1. Zn₂GeN₂(1 1 1̄) surface in C2/m, no. 12: ML-RPBE adsorption energy of HCOO by RPBE -0.93 eV
2. In₂MoO₆ in P4₂/mnm, no. 136, at 300 K: ML-DFT (r2SCAN) isotopically pure lattice thermal conductivity 7.6 W/(m K)
3. MoNi3 on ZnS(110): ML-r²SCAN with HSE06 band edges (remark: this method failed a lab check) electron barrier 1.37 eV
4. Li4Cu2AsP in Pmn21: ML-DFT (r2SCAN) electronic permittivity by r2SCAN 9.2
5. LaBiAl₂O₆ in R3, no. 146: ML-DFT (r2SCAN) electronic permittivity by r2SCAN 4.96
6. PbHoCuSe₃ in Pnma, no. 62: ML-DFT (r2SCAN) electron effective mass 0.65 electron masses
7. amorphous SiO2/HfO2 with an oxide layer of 75% Ge and 25% Sn: ML-DFT (r2SCAN) (remark: a learned potential made the glass; this method failed a lab check; the HfO2 is largely crystalline) threshold shift -0.081 V
8. InAlN2 in I-42d, (001) surface, from the bulk band edges: ML-DFT (r2SCAN) ionization energy 5.54 eV
9. Mn₃Li₂₀B₆ in Fm3̄m, no. 225: ML-DFT (r2SCAN) mean linear thermal expansion at 300 K 28.9 ppm/K
10. GaAs(110)–TaPt₃ interface: ML-DFT (r2SCAN) interface energy 1.00 J/m²
11. CaNiP₂O₇ in P1, no. 1, oxygen interstitial: ML-r²SCAN with HSE06 band edges (remark: further charges may be stable) transition level above valence band (0/-1) 2.39 eV
12. a-Y₀.₄₂Al₀.₃₄Sc₀.₁₃Mg₀.₁₁O₁.₄₅: ML-DFT (r2SCAN) (remark: a learned potential made the glass) formation energy -3.41 eV/atom
13. a-S₀.₅₁Te₀.₃₂Ge₀.₁₄Ga₀.₀₃: an ML model of a learned potential density 3.80 g/cm³
14. Al(Ir) alloy at 550 K: ML-DFT (r2SCAN) free energy of segregation to grain boundaries -0.63 eV
15. V4Cr6InW in I4/mmm: ML-DFT (r2SCAN) bulk modulus 127 GPa
16. a-Se₀.₆₄Si₀.₂₁S₀.₁₅: ML-hybrid DFT (HSE06) (remark: a learned potential made the glass) predicted gap without tail states 2.78 eV
17. amorphous aluminum silicon titanium oxynitride (Al₀.₄₉Si₀.₄₃Ti₀.₀₈O₁.₅₅₂N₀.₁₃₅): an ML model of a learned potential density 2.65 g/cm³
18. TaN(101̄0) (P6̄2m) on top of orthorhombic Bi₂SiO₅(100): ML-r²SCAN+rVV10 with HSE06 band edges (remark: this method failed a lab check) electron barrier 1.07 eV
19. SrₓPb₁₋ₓSnO₃ (x = 0.5)/PbZrₓTi₁₋ₓO₃ (x = 0.5) interface, pseudomorphic on PbHfO₃(001): an ML model of a dielectric-dependent hybrid + spin-orbit coupling (remark: this method failed a lab check) hole barrier from the first layer into the second -0.45 eV
20. PdAgAuSn₂ in P4/nmm, no. 129: ML-DFT (r2SCAN) formation energy -0.17 eV per atom
21. DyCu₂Al₂ in I4/mmm, no. 139: ML-DFT (PBEsol) bulk modulus 105 GPa
22. niobium in Im3̄m, no. 229, dilute Si dopant: ML-DFT (r2SCAN) heat of solution from its element -1.10 eV
23. Na4Ba2Se5 in P-1: an ML model of an optimally tuned hybrid with spin-orbit coupling predicted band gap 3.00 eV
24. CuGe2Sb2 in R3: ML-r²SCAN+rVV10 formation energy 0.11 eV per atom